| Crystal | Space group | Case | Method | Remark | Result |
|---|---|---|---|---|---|
| amorphous Sb22Sn19Se59 | - | - | ML-r2SCAN+D3 | a learned potential made the glass | formation energy per atom -0.3 eV atom⁻¹ |
| Co | P6_3/mmc, hexagonal | dilute Nb dopant | ML-r2SCAN | - | enthalpy of solution from the pure element 0.0 eV |
| Ca4Hf42Co7AgTe19 | I-42m, tetragonal | - | ML-r2SCAN | - | resistivity ρ at 300 K 133 μΩ·cm |
| Rb2CeF6 | P-3m1 | - | ML-r2SCAN | - | bulk modulus B 33 GPa |
| Aea2 Si2CN4(100) on I4/mmm Sr4P2O(001) | - | - | ML-r2SCAN+rVV10 | this method failed a lab check | work of interfacial separation 1.2 J/m2 |
| non-crystalline Bi21.8Pb13.8Ba8.9O55.5 | - | - | ML-r2SCAN+rVV10 | a learned potential made the glass | modulus of elasticity in tension 30 GPa |
| LiSi3N4 | Pbcn, orthorhombic | - | ML-r2SCAN | - | formation enthalpy -1.2 eV atom⁻¹ |
| InGaAs (12.5% In)/In0.5Al0.375Ga0.125As heterojunction on InP(001) | - | - | ML-HSE06 + spin-orbit coupling | this method failed a lab check | valence band lineup (In0.125Ga0.875As measured from In0.5Al0.375Ga0.125As) 0.3 eV |
| BeGaAlSiP4 | I-4 | - | ML-r2SCAN | - | electronic dielectric permittivity εel (r2SCAN meta-GGA) 9 |
| TlLiMgF4 | Cmcm, orthorhombic | - | ML-r2SCAN | - | hole effective mass mp* 1.6 m0 |
| Tl2ZnCoF6 | Fm-3m, cubic | - | ML-r2SCAN+U | - | predicted electronic band gap 3.8 eV |
| non-crystalline Al14.3Hf11.1Si10.4O64.3 | - | - | ML-r2SCAN with HSE06's shift | a learned potential made the glass; this method failed a lab check | predicted band gap energy by the Tauc method 6.0 eV |
| AgAuGa2O4 | P-6m2 | O vacancy | ML-HSE06 | further charges may be stable | donor level (0/+1) above Ev 0.3 eV |
| monolayer PtTe2/Td-MoTe2 interface | - | - | ML-r2SCAN+rVV10 with HSE06 band edges | this method failed a lab check | Ec − EF at the interface 0.8 eV |
| ordered Mg0.2Zn0.8Se(11-20) surface | P3m1, trigonal | - | ML-RPBE | - | ΔE_H (RPBE) 1.8 eV |
| Pt(Ba) alloy at 800 K | - | - | ML-r2SCAN | - | grain-boundary segregation free energy ΔG_seg -1.9 eV |
| La2PtAs | Cmcm | - | ML-r2SCAN+rVV10 | - | bulk modulus B 77 GPa |
| CuGa3As2Si2(112) surface | P-4m2, tetragonal | - | ML-r2SCAN | - | adsorption energy of NH3 calculated with the r²SCAN functional -1.2 eV |
| non-crystalline Zn21Hf11.3Ga9.6O58.1 | - | - | ML-r2SCAN | a learned potential made the glass | εs 15 |
| tetragonal TbAsO4(110)/orthorhombic AgCu2PS4(110) interface | - | - | ML-r2SCAN+rVV10 with HSE06 band edges | 4f levels left out | valence band lineup (TbAsO4 measured from AgCu2PS4) -3.4 eV |
| SrAg3Sb2 | P-3m1, trigonal | - | ML-r2SCAN | - | modulus of elasticity in shear 15 GPa |
| Mo3Sr/a-HfSiO4 gate stack, with 7 interfacial O atoms per nm² | - | - | ML-r2SCAN | a learned potential made the glass; this method failed a lab check | effective work function (EWF) 3.7 eV |
| Ca2ZnAsP | Cmc2_1, orthorhombic | - | ML-r2SCAN+rVV10 | - | average electron effective mass 0.4 m0 |
| KTaCu2Te2S7 | Ama2, orthorhombic | - | ML-r2SCAN | - | formation enthalpy -0.6 eV atom⁻¹ |